compound, space group, system, theory, vacuum work function [eV]
CuFe5PtRh, P4mm, (1 1 0) facet, ML-DFT-r2SCAN, 4.79
CIn2O, I41/amd, (1 0 3) facet, ML-DFT-r2SCAN, 4.28
InMg8Pd2, C2/m, (2 1 -1) facet, ML-DFT-r2SCAN, 3.77
Mo2O, P21/m, (1 0 -1) facet, ML-DFT-r2SCAN, 4.16